Estimates for ideal, clean interfaces

Q: What does ML-estimated r2SCAN+rVV10 give for tetragonal MgH2(100)/tetragonal Cu2CdSiTe4(001)?
A: The work of separation W_sep is 0.64 J m⁻².

Q: What does ML-estimated r2SCAN+rVV10 give for tetragonal CdAs2(100)/tetragonal LaCuOSe(101)?
A: The work of separation W_sep is 0.64 J m⁻².

Task: estimate the ML-estimated r2SCAN+rVV10 result for Pm-3m CoAl(110) on Fm-3m RbF(100) (remark: this method failed a lab check: work of separation).
Answer: work of separation W_sep 0.42 J m⁻²

Q: What does ML-estimated r2SCAN+rVV10 give for cubic GaSb(111)B/rhombohedral RbLaS2(0001)?
A: The work of separation W_sep is 0.47 J m⁻².

Q: What does ML-estimated r2SCAN+rVV10 give for rhombohedral Pd20Te7(01-12)/orthorhombic BaZnOS(010) (remark: this method failed a lab check: work of separation)?
A: The work of separation W_sep is 0.85 J m⁻².

Task: estimate the ML-estimated r2SCAN+rVV10 result for cubic TbHg(110)/orthorhombic NiGe(001).
Answer: work of separation W_sep 2.47 J m⁻²

Q: What does ML-estimated r2SCAN+rVV10 give for P42/nmc Nb4O5(201) on Im-3m W(110)?
A: The work of separation W_sep is 3.16 J m⁻².

Task: estimate the ML-estimated r2SCAN+rVV10 result for CuZn(110) on B-ended HfB2(0001) (aluminium diboride structure) (remark: this method has passed no lab check, and failed one on pairs that react).
Answer: work of separation W_sep 3.44 J m⁻²

Task: estimate the ML-estimated r2SCAN+rVV10 result for tetragonal AgLaOS(102)/tetragonal CdGeAs2(101).
Answer: work of separation W_sep 0.45 J m⁻²

Q: What does ML-estimated r2SCAN+rVV10 give for cubic Co2FeAl(100)/cubic NaBr(100) (remark: this method failed a lab check: work of separation)?
A: The work of separation W_sep is 0.7 J m⁻².

Q: What does ML-estimated r2SCAN+rVV10 give for Ir(001)/ScB2(10−11) (remark: this method has passed no lab check, and failed one on pairs that react)?
A: The work of separation W_sep is 4.74 J m⁻².

Q: What does ML-estimated r2SCAN+rVV10 give for rhombohedral RbTmS2(10-11)/rhombohedral RbSmS2(10-11)?
A: The work of separation W_sep is 0.62 J m⁻².

Q: What does ML-estimated r2SCAN+rVV10 give for Pt3Sn(111) on WO2(111) (tugarinovite structure) (remark: this method has passed no lab check, and failed one on pairs that react)?
A: The work of separation W_sep is 1.83 J m⁻².

Q: What does ML-estimated r2SCAN+rVV10 give for cubic HfMo2(110)/orthorhombic SnWO4(010) (remark: this method failed a lab check: work of separation)?
A: The work of separation W_sep is 2.25 J m⁻².

Task: estimate the ML-estimated r2SCAN+rVV10 result for tetragonal Ta5Ge3(110)/hexagonal Os(10-10).
Answer: work of separation W_sep 5.51 J m⁻²

Q: What does ML-estimated r2SCAN+rVV10 give for C2/m NbTe2(20-1) on P4/nmm BiOF(001) (remark: this method failed a lab check: work of separation)?
A: The work of separation W_sep is 0.31 J m⁻².

Task: estimate the ML-estimated r2SCAN+rVV10 result for cubic NaBr(110)/cubic Sc4C3(110).
Answer: work of separation W_sep 1.13 J m⁻²

Task: estimate the ML-estimated r2SCAN+rVV10 result for orthorhombic Ta5B6(010)/tetragonal Fe2B(001).
Answer: work of separation W_sep 7.11 J m⁻²

Task: estimate the ML-estimated r2SCAN+rVV10 result for cubic HfC(100)/orthorhombic RuB2(001).
Answer: work of separation W_sep 2.54 J m⁻²

Task: estimate the ML-estimated r2SCAN+rVV10 result for cubic RuTe2(110)/tetragonal CuInTe2(110).
Answer: work of separation W_sep 0.97 J m⁻²

Task: estimate the ML-estimated r2SCAN+rVV10 result for monoclinic Nb2Se(100)/rhombohedral Pt3Te4(0001).
Answer: work of separation W_sep 1.12 J m⁻²

Task: estimate the ML-estimated r2SCAN+rVV10 result for hexagonal LaZn5(0001)/cubic CoSi2(110).
Answer: work of separation W_sep 2.7 J m⁻²

Task: estimate the ML-estimated r2SCAN+rVV10 result for Pnma SnSe(100) on P-3m1 BaMg2Bi2(10-11).
Answer: work of separation W_sep 0.51 J m⁻²

Task: estimate the ML-estimated r2SCAN+rVV10 result for rhombohedral Bi2Te2S(0001)/tetragonal LaOF(101).
Answer: work of separation W_sep 0.34 J m⁻²